Estimated by a model fitted to DFT

Mg(0001) deposited on trigonal boria-structured B2O3(01−11) by ML-estimated r²SCAN+rVV10 (remark: this method failed a lab check: a work of adhesion's change between two substrates) -> interface separation energy 0.32 J/m2
CuPd(110) deposited on rock salt-structured TiC(110) by ML-estimated r²SCAN+rVV10 (remark: this method has passed no lab check, and failed one on pairs that react) -> interface separation energy 3.8 J/m2